Machine-learning estimates, not calculations

crystal  space group  case  functional  remark  result
α-quartz SiO2  P3221  complex of Al substituting for Si and N substituting for O  ML-predicted HSE06  -  defect-pair binding energy for Al_Si(0) + N_O(+1) → Al_Si–N_O(+1) 1.93 eV
m-HfO2  -  1NN complex of F at a site normally held by O with Be at an interstitial site  ML-predicted HSE06  -  defect-pair binding energy for F_O(+1) + Be_i(-2) → F_O–Be_i(-1) 1.03 eV
bulk 2H-WSe2  -  Ni on W's site next to Zr on W's site  ML-predicted HSE06  -  energy gain upon Ni_W(-1) + Zr_W(-2) → Ni_W–Zr_W(-3) -0.67 eV
HfZrO4  Pc  nearest-neighbour configuration of the Y-on-Zr substitution and Ag occupying one Hf site, an ordered alloy  estimated HSE06  shallow levels aren't counted  thermodynamic -3/-4 level above the valence band 1.95 eV
B1 MgO  -  Ga at a Mg site next to a Nb_Mg substitution  estimated HSE06  shallow levels aren't counted  energy of the +2/+1 transition below the conduction band bottom 1.6 eV
monoclinic ZrO2  -  one C atom in place of a host Zr atom and substitutional C on the O site side by side  estimated HSE06  shallow levels aren't counted  +4/+2 level, VBM-referenced 2.72 eV
InGaZnO4  P2/m  Se_O-V_O complex, an ordered alloy  surrogate HSE06  -  complex binding energy, Se_O(0) + v_O(+2) → Se_O–v_O(+2) 0.54 eV
diamond (C)  -  arsenic atom occupying a carbon site paired with a copper interstitial  ML-estimated HSE06  -  binding energy for all-neutral constituents 2.6 eV
Ag  Fm-3m  Cl on the Ag site paired with a Ag vacancy, fcc  ML-estimated r2SCAN  -  activation energy for migration 0.61 eV
bixbyite Sc2O3  -  sulfur replacing an oxygen atom next to substitutional zinc on the scandium sublattice  ML-estimated HSE06  -  binding energy with the Fermi level at the conduction band's bottom 0.97 eV
B4 ZnO  -  V_Zn vacancy beside Cd substituting for Zn  estimated HSE06  shallow levels aren't counted  -1/-2 charge-state transition energy above the VBM 1.41 eV
Ge  Fd-3m  interstitially diffusing Mo in the +2 charge state, diamond-cubic  ML-r2SCAN  -  migration enthalpy 0.99 eV
3C-SiC  -  N interstitial in the +2 charge state  ML-predicted r2SCAN  -  long-range migration barrier 2.41 eV
hexagonal GaN  -  H interstitial beside substitutional Ag on the Ga sublattice  ML-estimated HSE06  -  stabilization energy of the pair in Ag_Ga(-1) + H_i(+1) → Ag_Ga–H_i(0) 1.51 eV
ZnTe  -  Sb_Zn bound to a nearest-neighbour Zn vacancy, q = -1, zinc-blende  estimated r2SCAN  -  kinetic barrier to long-range diffusion 1.49 eV
In0.5Ga0.5As, with In and Ga in alternate (001) planes (the real alloy is mostly random)  -  interstitial Cr atom [0]  estimated r2SCAN  -  migration barrier 0.42 eV
hexagonal La2O3  P-3m1  interstitial O atom with the C_La substitutional defect as its nearest neighbour  ML-HSE06  shallow levels aren't counted  +3/+2 level, VBM-referenced 0.73 eV
β-Ga2O3  C2/m  Cr interstitial as a nearest neighbour of Ba occupying one Ga site  ML-predicted HSE06  shallow levels aren't counted  E_C − ε(+2/+1) 2.38 eV
rhombohedral LaAlO3  -  complex of substitutional Hf on the La sublattice and substitutional Ti on the Al sublattice  ML-predicted HSE06  -  complex binding energy, Hf_La(+1) + Ti_Al(0) → Hf_La–Ti_Al(+1) 0.18 eV
rutile (TiO2)  -  Mg on the Ti sublattice paired with the Hf-on-Ti substitution at nearest-neighbour distance  ML-estimated HSE06  -  reaction energy gain for Hf_Ti(0) + Mg_Ti(-2) → Hf_Ti–Mg_Ti(-2) -0.05 eV
cubic Y2O3  Ia-3  interstitial F and substitutional S on the O site side by side  ML-estimated HSE06  shallow levels aren't counted  thermodynamic charge transition level (+2/+1) from the valence band 1.32 eV
β-Si3N4  -  nearest-neighbour pair of Ge at a site normally held by Si and substitutional P on the Si site  ML-predicted HSE06  shallow levels aren't counted  transition level below conduction band (-3/-5) 0.13 eV
orthorhombic YF3  -  Sb in interstitial configuration in charge state +1  ML-predicted r2SCAN  -  hopping barrier for long-range diffusion 0.96 eV
silicon  -  Au_Si-Cl_i complex  ML-estimated HSE06  -  binding energy evaluated at the valence band's top 0.67 eV
zinc-blende SiGe  F-43m  B on Ge's site next to O on Ge's site, an ordered alloy  ML-HSE06  -  pair binding energy (B_Ge(-1) + O_Ge(0) → B_Ge–O_Ge(-1)) 0.14 eV
hafnon, HfSiO4  -  1NN complex of one Mo atom in place of a host Si atom with Zr at a site normally held by Hf  ML-HSE06  -  binding energy (positive if they attract) (Mo_Si(-1) + Zr_Hf(-1) → Mo_Si–Zr_Hf(-2)) 0.47 eV
2H-MoS2  P63/mmc  complex of Ca substituting for Mo and interstitial F at nearest-neighbour separation  ML-predicted HSE06  shallow levels aren't counted  depth of the -1/-2 level below the CBM 0.6 eV
bixbyite In2O3  -  Ni_int in charge state +1  ML-estimated HSE06  -  diffusion barrier 0.54 eV
rutile SnO2  P42/mnm  substitutional Ga on the Sn site and a single C atom replacing O side by side  estimated HSE06  shallow levels aren't counted  E(+5/+3) − E_VBM 1.56 eV
α-SnO  P4/nmm  Ta_Sn substitution next to a carbon interstitial  ML-predicted HSE06  -  pair binding energy at total charge +1 0.5 eV
zinc-blende CdTe  F-43m  Li on Cd's site next to P on Te's site  ML-estimated HSE06  -  stabilization energy of the pair in Li_Cd(-1) + P_Te(+1) → Li_Cd–P_Te(0) 0.61 eV
orthorhombic Si2N2O  -  complex of substitutional Ta on the Si sublattice and Ta in place of one Si atom  surrogate HSE06  -  neutral-state association energy 1.49 eV